However they are worded, all statements below give machine-learned estimates of the named method's results, not calculations or measurements. Some random noise has been added.

For reference, the estimated HSE06 neutral-pair binding energy (positive when the pair is more stable than its separate neutral parts) for a complex of the O_Mo substitutional defect and a single W adatom at nearest-neighbour separation in monolayer MoTe2 is 3.40 eV.
According to estimated HSE06, the total association energy (energy released when the vacancy and all dopants come together, all species neutral) for a cluster of one Si and one N substituted next to a vacancy in Ge equals 1.53 eV.
Density functional theory with estimated HSE06 puts the neutral-state binding energy for GeO2 (P42/mnm) with a single Co interstitial sitting right next to interstitial Ni at 0.5 eV.
In the case of the B_i defect at the interface between TaNi2Ga and Si(110) (remark: an idealized interface), the bulk-to-interface segregation energy from estimated r2SCAN is about -3.5 eV.
For a system consisting of the Ru interstitial immediately neighbouring Sr occupying one Hf site in hafnon, HfSiO4, the estimated HSE06 pair dissociation energy (energy needed to split the neutral pair into isolated neutral defects) is 6.99 eV.
In estimated HSE06, the interstitial trapping energy associated with a single Cr interstitial bound to a monovacancy with one Al substituted in its first shell in Si (remark: all defects neutral) is 2.5 eV.
Note that the estimated HSE06 interstitial binding energy (relative to the existing neutral cluster and a distant neutral interstitial, positive if bound) for one Ni atom in an interstitial position bound to a monovacancy with three Ge substituted in its first shell in silicon is 3.5 eV.
